Estimates from a network trained on simulations.

monolayer TiS3 on TaS2
functional: ML-r2SCAN+rVV10 with HSE06 band edges
remark: this method failed a lab check
n-type Schottky barrier height: 0.9 eV

non-crystalline Ga–Ge–Te–Se–S (18 at.% Ga, 37 at.% Ge, 11 at.% Te, 10 at.% Se and 24 at.% S)
functional: an ML model of a learned potential
density (d): 4.4 g cm⁻³

Pd₅ZnAl₄ (P4/mmm), (100) slab
functional: ML-BEEF-vdW, on RPBE's structures
adsorption energy ΔE_H calculated with the BEEF-vdW functional: -0.2 eV

SnO₂ (101) (P4₂/mnm)/Si₃Ge (110) (P4̄m2) [diamond structure (100)]
functional: ML-r2SCAN+rVV10 with HSE06 band edges
valence band offset (SnO₂ relative to Si₃Ge): -2.9 eV

Zn2VN3 (Cmc21)
functional: ML-r²SCAN
average LTC at room temperature excluding isotope scattering, from r2SCAN Boltzmann transport calculations: 28 W/(m·K)

PtZn/Al₂O₃ gate stack
functional: ML-r²SCAN
remark: a learned potential made the glass; this method failed a lab check
metal gate effective work function: 4.3 eV

BaSr₂Fe₂O₇ (Cmc2₁), Sr_Fe–Fe_Sr double antisite, charge: 0
functional: ML-r2SCAN+U
site-exchange energy for two neighboring atoms: 3.9 eV

Hf(0001) on BeAl2O4(100) (olivine structure)
functional: ML-r2SCAN+rVV10 with HSE06 band edges
n-type Schottky barrier height: 4.1 eV

interface between TiNi₂Ga and CdTe (001)
functional: ML-r²SCAN
interface energy per unit area: 0.7 J/m^2

SmFe2GeP (I4mm)
functional: ML-HSE
remark: 4f levels left out
predicted VBM–CBM gap: 0.0 eV

YScZn₄ (P6/mmm), (0001) slab
functional: ML-r²SCAN
electron work function: 2.6 eV

Zn₂Ge₃O₈ (P4₃32)
functional: ML-HSE
formation energy: -1.7 eV/atom

Pd on AlN(0001)
functional: ML-r2SCAN with HSE06 band edges
remark: this method failed a lab check
n-type Schottky barrier height: 3.1 eV

KCr₂₁S₃₆ (P3̄m1), Cr_K–K_Cr double antisite, charge: 0
functional: ML-r²SCAN
site-exchange energy for two neighboring atoms: 3.9 eV

Hf9C8O2 (R-3m)
functional: ML-GGA-PBEsol
formation energy: -1.3 eV/atom

Fe₃Pt₄Ag (Pmmm), (010) slab
functional: ML-r²SCAN
carbon adsorption energy calculated with the r²SCAN functional: 2.9 eV